Formula, Space group, Functional, Result
CuFe6Ga5 (0001) surface, "R-3m, no. 166", ML-RPBE, ΔE_OH* (RPBE) -0.1 eV
orthorhombic CaFeO3 (121) surface, -, ML-r²SCAN, E_ads(H) from r2SCAN -1.9 eV
TaIr5 (131) surface, "Cmmm, no. 65", an ML model of the study of adsorption in HSE06+D4 (starting from r²SCAN's structures), H adsorption energy (HSE06+D4) -0.9 eV
NaBaAgGeS4 (121) surface, "I-4, no. 82", ML-RPBE, ΔE_CO* (RPBE) -0.3 eV
Co5Ni2Rh2 (010) surface, "P-1, no. 2", ML-RPBE, Ead of O using RPBE 0.2 eV
Zr3Ti3Hg4N2 (100) surface, "P21/c, no. 14", ML-RPBE, Ead of H using RPBE -0.5 eV
Sc12ZrSn3 (100) surface, "P4/mmm, no. 123", ML-r²SCAN, E_ads(H) from r2SCAN -1.2 eV
Mg2Si5Ir7Pt (110) surface, "P2, no. 3", ML-r²SCAN, E_ads(S) from r2SCAN -1.8 eV
YPt2In (111) surface, "Amm2, no. 38", ML-r²SCAN, E_ads(H) from r2SCAN -0.5 eV
HfTi2N3 (10-11) surface, "P63/mmc, no. 194", ML-r²SCAN, E_ads(H) from r2SCAN -1.3 eV
Tl3Mo3Ir15Pt9Rh4 (12-32) surface, "R3, no. 146", ML-RPBE, ΔE_OH* (RPBE) 0.0 eV
GaAl3B5 (10-14) surface, "P-3m1, no. 164", ML-RPBE, Ead of O using RPBE -1.6 eV